Rough figures, taken from calculations and perturbed at random.

The value we adopt for the approximate HSE06 with spin–orbit coupling hole barrier from the first layer into the second of an In0.25Al0.75As0.1875P0.8125/Al0.8125Ga0.1875As0.9375P0.0625 heterostructure (substrate: GaAs(110)) is about -0.49 eV.
Note on a β-Ga2O3/β-AlGaO3 heterostructure (substrate: β-AlGaO3(−201)) (remark: this method failed a lab check: barrier for holes): hole barrier from the first layer into the second with approximate dielectric-dependent hybrid with spin–orbit coupling is 0.18 eV.
Property: hole barrier from the first layer into the second; system: LaScO3/Ba0.5Pb0.5Hf0.75Ti0.25O3 on PrScO3(001); approximate dielectric-dependent hybrid with spin–orbit coupling value: -0.72 eV.
When CaHf0.25Ti0.75O3/SrTiO3 on CaHf0.25Ti0.75O3(001) is treated with approximate dielectric-dependent hybrid with spin–orbit coupling, the hole barrier from the first layer into the second is -0.45 eV.
Turning to a β-(AlxGa1−x)2O3 (x = 0.125)/β-(AlxGa1−x)2O3 (x = 0.375) heterostructure (substrate: β-Al0.25Ga1.75O3(−201)) (remark: this method failed a lab check: barrier for holes), the approximate dielectric-dependent hybrid with spin–orbit coupling hole barrier from the first layer into the second amounts to about -0.06 eV.
The entry for a SrSnxTi1−xO3 (x = 0.25)/NaTaO3 heterostructure (substrate: SrTiO3(001)) records the approximate dielectric-dependent hybrid with spin–orbit coupling hole barrier from the first layer into the second as 0.4 eV.
Here the hole barrier from the first layer into the second for a Si1−xGex (x = 0.96875)/ZnSe1−xTex (x = 0.1875) heterostructure (substrate: Ge(110)) is given by approximate HSE06 with spin–orbit coupling as 1.25 eV.
For the hole barrier from the first layer into the second of an In0.25Al0.75As0.5625P0.4375/InxGa1−xP (x = 0.3125) heterostructure (substrate: GaAs(001)), approximate HSE06 with spin–orbit coupling yields 0.0 eV.
